## KCdCl2F (space group P21/m)
ML-r2SCAN+rVV10 results
mean electron mass: 0.50 electron masses

## KNaPd$_{8}$Cl$_{12}$F$_{12}$ (space group R$\bar{3}$)
ML-DFT-r2SCAN results
estimated band gap: 0.35 eV

## junction between In$_{0.25}$Ga$_{0.75}$As$_{0.0625}$Sb$_{0.9375}$ and InAsSb (Sb fraction 0.0625), strained to GaAs$_{0.0625}$P$_{0.9375}$ (001)
ML-HSE06 with spin–orbit coupling results
remark: this method failed a lab check
hole barrier from the first layer into the second: 0.77 eV

## Fm-3m NaCl(110) on 6H SiC(10-10)
ML-r2SCAN+rVV10 with HSE06 band edges results
valence offset (film less substrate): -2.94 eV

## Ba$_{5}$Ta$_{4}$BeGa$_{7}$ (space group P$\bar{1}$)
ML-DFT-r2SCAN results
plasma frequency: 1.81 eV

## olivine-type calcium thiosilicate, sulfur-on-silicon antisite (SSi)
ML-r2SCAN+rVV10 with HSE06 band edges results
remark: further charges may be stable
transition level above valence band (0/-1): 2.27 eV

## ZrO$_{2}$(001) (baddeleyite type)–W(110) interface
ML-r2SCAN+rVV10 with HSE06 band edges results
electron barrier: 1.25 eV

## γ-LiAlO2-structured LiAlO$_{2}$(100)–Bi(0001) interface
ML-r2SCAN+rVV10 with HSE06 band edges results
electron barrier: 2.78 eV

## Pnma MgB4(001) on I-4 Cu2ZnSnS4(001), fit 2
ML-r2SCAN+rVV10 results
remark: this method failed a lab check
work of separation: 2.01 J/m²

## ScNb$_{3}$S$_{6}$ (space group P6$_{3}$22)
ML-r2SCAN, quasi-harmonic to first order results
mean linear thermal expansion at 300 K by r2SCAN: 7.9 10⁻⁶/K

## BeGa$_{3}$Mo$_{6}$ (space group Immm)
ML-DFT-r2SCAN results
mean linear thermal expansion at 300 K: 7.6 ppm/K

## cadmium silicon diphosphide(110) surface (space group I$\bar{4}$2d)
ML-DFT-r2SCAN results
surface energy: 0.81 J/m²

## La$_{3}$MgInS$_{7}$(10$\bar{1}$0) surface (space group P6$_{3}$), from the bulk band edges
ML-DFT-HSE06 results
ionization potential: 6.02 eV

## cubic perovskite-structured KMgF$_{3}$(110)–Rh(001) interface
ML-r2SCAN+rVV10 results
remark: this method failed a lab check
work of separation: 0.70 J/m²

## lithium hexafluoromanganate(IV) (space group R3)
ML-r2SCAN+U+rVV10 results
estimated band gap: 3.60 eV

## V$_{10}$In$_{2}$CuTe$_{12}$ (space group I$\bar{4}$2m)
ML-DFT-r2SCAN results
bulk modulus: 50.1 GPa

## AgHg$_{2}$GaSe$_{4}$(101) surface (space group I$\bar{4}$2m), from the bulk band edges
ML-DFT-r2SCAN results
ionization potential: 5.58 eV

## PaZr$_{5}$N$_{6}$ (space group C2/m)
ML-DFT-r2SCAN results
bulk modulus: 259 GPa

## (H$_{3}$O)LiSO$_{4}$ (space group Pna2$_{1}$), oxygen vacancy defect (VO), at the allowed chemical potentials that minimize its formation energy
ML-r2SCAN with HSE06 band edges results
remark: further charges may be stable
formation energy with Fermi level in mid gap: 1.42 eV

## C$_{10}$H$_{14}$ClNO$_{3}$ (space group P2$_{1}$), neutral oxygen vacancy defect (VO), oxygen chemical potential at its upper limit
ML-DFT-r2SCAN results
defect formation energy: 2.15 eV

## ordered ZnTe$_{0.25}$Se$_{0.75}$ (space group R3m), fluorine substitutional on tellurium (FTe), at the allowed chemical potentials that minimize its formation energy
ML-r2SCAN+rVV10 with HSE06 band edges results
remark: further charges may be stable
formation energy with Fermi level in mid gap: 0.89 eV

## CaScTiNi2 (space group P3m1)
ML-DFT-r2SCAN results
shear modulus: 28.3 GPa

## Sc$_{3}$Ni$_{7}$B$_{2}$(10$\bar{1}$1) surface (space group R$\bar{3}$m)
ML-DFT-r2SCAN results
work function: 3.48 eV

## amorphous Al80Cu20 oxide
ML-r2SCAN with HSE06's shift results
remark: a learned potential made the glass; this method failed a lab check
estimated Tauc gap: 4.21 eV

## cadmium dichloride (space group P3m1)
ML-r2SCAN and r2SCAN+rVV10 results
static permittivity: 6.7

## MgMnP$_{2}$O$_{7}$ (space group P2/m)
ML-HSE06, on the structure from r2SCAN+U results
electronic permittivity: 2.69

## P63mc CdBr2(0001) [4H polytype] on Pnma BaI2(001)
ML-r2SCAN+rVV10 with HSE06 band edges results
valence offset (film less substrate): -2.24 eV

## CrOF$_{4}$(110) surface (space group P4/n)
ML-DFT-r2SCAN results
ionization potential: 9.91 eV

## (SiO$_{2}$)$_{0.426}$(Ga$_{2}$O$_{3}$)$_{0.183}$(SnO$_{2}$)$_{0.237}$(GeO$_{2}$)$_{0.154}$ glass
ML-r2SCAN+rVV10 results
remark: a learned potential made the glass
density: 4.08 g/cm³

## Rh$_{5}$N$_{2}$Pd$_{5}$ (space group P4/mmm)
ML-DFT-r2SCAN results
bulk modulus: 221 GPa

## monolayer α-In2Se3 (octahedral In down) on W(110)
ML-r2SCAN+rVV10 results
unrelaxed work of separation: 5.17 J/m²

## BaLiSi$_{2}$AgTe$_{6}$ (space group C222$_{1}$)
ML-DFT-r2SCAN results
energy of formation: -0.62 eV per atom